ML-HSE06 on a learned potential's paths gives Nb interstitial migration in Ca5NbN5 (space group Pbcm, no. 57) (ion charge: 2, path: the easiest) a migration barrier of 1.27 eV.
ML-HSE06 on a learned potential's paths gives F diffusion via vacancies in NaThS2F (space group P21/m, no. 11) (ion charge: -1, path: the easiest) a migration barrier of 0.88 eV.
ML-r2SCAN on a learned potential's paths predicts that C diffusion via vacancies in ScC (space group I-42d, no. 122) (path: the easiest) has a migration barrier of 1.69 eV.
ML-r2SCAN on a learned potential's paths predicts that O diffusion via vacancies in CuZnSi2O6 (space group P-1, no. 2) (ion charge: -2, path: the easiest) has a migration barrier of 0.92 eV.
ML-r2SCAN on a learned potential's paths predicts that Cu diffusion via vacancies in Fe3Cu3N (space group Fd-3m, no. 227) (path: the easiest) has a migration barrier of 0.58 eV.
ML-HSE06 on a learned potential's paths gives Zr interstitial migration in Zr4CO (space group P2/m, no. 10) (ion charge: 2, path: the easiest) a migration barrier of 0.92 eV.
ML-r2SCAN on a learned potential's paths predicts that As diffusion via vacancies in NbAs2 (space group C2/m, no. 12) (path: the easiest) has a migration barrier of 0.77 eV.
ML-r2SCAN on a learned potential's paths gives S diffusion via vacancies in Y2InHS4 (space group Ama2, no. 40) (ion charge: -2, path: the easiest) a migration barrier of 0.98 eV.
ML-r2SCAN on a learned potential's paths predicts that Cu diffusion via vacancies in Cu4SnAs10 (space group P-1, no. 2) (ion charge: 1, path: the easiest) has a migration barrier of 1.12 eV.
ML-r2SCAN on a learned potential's paths predicts that N migration by the vacancy mechanism in InGa7N8 (space group P4/ncc) (charge: -3, path: the easiest) has a migration barrier of 2.41 eV.
ML-r2SCAN on a learned potential's paths predicts that Ni diffusion via vacancies in HfNi4Pt (space group F-43m, no. 216) (path: the easiest) has a migration barrier of 1.03 eV.
ML-r2SCAN on a learned potential's paths gives Zn migration by the interstitial mechanism in ZnGa (space group P4/mmm) (path: the easiest) a migration barrier of 0.01 eV.
ML-r2SCAN+rVV10 on a learned potential's paths predicts that Zn diffusion via vacancies in Zn5O4 (space group R-3m, no. 166) (path: the easiest) has a migration barrier of 0.45 eV.
ML-HSE06 on a learned potential's paths predicts that Ag diffusion via vacancies in Ag3PS4 (space group Pmn21, no. 31) (ion charge: 1, path: the easiest) has a migration barrier of 0.28 eV.
ML-r2SCAN on a learned potential's paths predicts that Hf interstitial migration in ZrHf5Au3 (space group P63/mcm, no. 193) (path: the easiest) has a migration barrier of 0.52 eV.
ML-r2SCAN on a learned potential's paths gives Ba diffusion via vacancies in Ba3Ge2O7 (space group I4/mmm, no. 139) (ion charge: 2, path: the easiest) a migration barrier of 2.21 eV.
ML-r2SCAN on a learned potential's paths predicts that O diffusion via vacancies in Ti3Hg4Pd4Rh12O32 (space group R3m, no. 160) (path: the easiest) has a migration barrier of 1.24 eV.
ML-r2SCAN+U on a learned potential's paths predicts that Ba migration by the vacancy mechanism in BaMn2O(VO4)2 (space group Pcca) (charge: 2, path: the easiest) has a migration barrier of 2.12 eV.
ML-r2SCAN on a learned potential's paths predicts that Ge diffusion via vacancies in GeTiO3 (space group P4mm, no. 99) (ion charge: 2, path: the easiest) has a migration barrier of 1.27 eV.
ML-r2SCAN on a learned potential's paths gives Co migration by the vacancy mechanism in ZrCoRuIn (space group F-43m) (path: the easiest) a migration barrier of 2.01 eV.
ML-r2SCAN on a learned potential's paths predicts that Cu interstitial migration in fcc Cu (path: the easiest) has a migration barrier of 0.07 eV.
ML-r2SCAN on a learned potential's paths gives Si migration by the vacancy mechanism in MoSi2 (space group I4/mmm) (path: the easiest) a migration barrier of 0.62 eV.
ML-r2SCAN on a learned potential's paths gives Cr migration by the vacancy mechanism in Cr2Rh5Ir (space group Amm2) (path: the easiest) a migration barrier of 2.06 eV.
ML-r2SCAN on a learned potential's paths gives Zn diffusion via vacancies in Tb2PtZn (space group P21/m, no. 11) (path: the easiest) a migration barrier of 1.01 eV.
ML-r2SCAN on a learned potential's paths predicts that Ir interstitial migration in UIrGa (space group P-62m, no. 189) (path: the easiest) has a migration barrier of 0.72 eV.
ML-r2SCAN on a learned potential's paths predicts that Zn interstitial migration in PdZn15 (space group P-6m2, no. 187) (path: the easiest) has a migration barrier of 0.02 eV.
ML-r2SCAN on a learned potential's paths predicts that O diffusion via vacancies in NaAl3O6H2 (space group R-3m, no. 166) (ion charge: -2, path: the easiest) has a migration barrier of 1.43 eV.
ML-HSE06 on a learned potential's paths gives Ag diffusion via vacancies in W4H12AgNSe5 (space group Cc, no. 9) (ion charge: 1, path: the easiest) a migration barrier of 0.77 eV.
ML-r2SCAN on a learned potential's paths gives Y diffusion via vacancies in Y2LuAlO6 (space group P1, no. 1) (ion charge: 3, path: the easiest) a migration barrier of 2.67 eV.
ML-HSE06 on a learned potential's paths predicts that Se interstitial migration in GaSiAsSe (space group P-6m2, no. 187) (path: the easiest) has a migration barrier of 0.55 eV.
ML-HSE06 on a learned potential's paths predicts that Al interstitial migration in Al6W3O16 (space group P-1, no. 2) (ion charge: 3, path: the easiest) has a migration barrier of 1.09 eV.
ML-r2SCAN on a learned potential's paths gives In migration by the interstitial mechanism in Zr3SrIn4 (space group P4/mmm) (path: the easiest) a migration barrier of 0.33 eV.